Machine-learning estimates, not calculations

Within ML-r²SCAN+rVV10, Fm-3m Ag(110) on Fd-3m Y2Ti2O7(110) (remark: this method failed a lab check: work of separation) is found to have an ideal work of separation (W_sep) of 0.7 J/m2. the Ni(111)–SrMoO4(112) interface was studied in ML-r²SCAN+rVV10 (remark: this method failed a lab check: a work of adhesion's change between two substrates), where its separation work equals 0.9 J/m2. Within ML-r²SCAN+rVV10, Pm-3m TiRu(110) on Cmcm Pd3Te2(010) is found to have an ideal work of separation (W_sep) of 3.1 J/m2. Within ML-r²SCAN+rVV10, ZnSe(111)B [F-43m] on SrZnF4(112) [I4_1/a] is found to have an ideal work of separation (W_sep) of 0.7 J/m2. Within ML-r²SCAN+rVV10, Fd-3m YRh2(110) on Ima2 Ca2Ga2O5(010) (remark: this method failed a lab check: work of separation) is found to have an ideal work of separation (W_sep) of 2.6 J/m2. TaB(111) [Cmcm] on In(001) [I4/mmm] was studied in ML-r²SCAN+rVV10, where its ideal work of separation (W_sep) equals 2.4 J/m2. Al4C3(0001) [R-3m] on LaGaO3(110) [Pnma] was studied in ML-r²SCAN+rVV10, where its ideal work of separation (W_sep) equals 1.2 J/m2. Within ML-r²SCAN+rVV10, CuInS2(103) [I-42d] on AlP(110) [F-43m] is found to have an ideal work of separation (W_sep) of 1.1 J/m2. Within ML-r²SCAN+rVV10, LaRu2(100) [Fd-3m] on Fe(110) [Im-3m] is found to have an ideal work of separation (W_sep) of 3.6 J/m2. Ti3Al(0001) [P6_3/mmc] on NdPt2(111) [Fd-3m] was studied in ML-r²SCAN+rVV10, where its ideal work of separation (W_sep) equals 3.8 J/m2. CdTe(110) [F-43m] on RbO(011) [Immm] was studied in ML-r²SCAN+rVV10, where its ideal work of separation (W_sep) equals 0.3 J/m2. W(110) [Im-3m] on Zr2InN(10-10) [P6_3/mmc] was studied in ML-r²SCAN+rVV10, where its ideal work of separation (W_sep) equals 2.4 J/m2. ZrN(100) [Fm-3m] on TiSi2(010) [Cmcm] was studied in ML-r²SCAN+rVV10, where its ideal work of separation (W_sep) equals 2.4 J/m2. CuAl2(101) [I4/mcm] on Cd(0001) [P6_3/mmc] was studied in ML-r²SCAN+rVV10, where its ideal work of separation (W_sep) equals 1.4 J/m2. Within ML-r²SCAN+rVV10, AlAs(110) [F-43m] on ZnSnP2(101) [I-42d] is found to have an ideal work of separation (W_sep) of 1.1 J/m2. Within ML-r²SCAN+rVV10, Ti5Si3(10-10) [P6_3/mcm] on SrWO4(001) [I4_1/a] (remark: this method failed a lab check: work of separation) is found to have an ideal work of separation (W_sep) of 2.1 J/m2.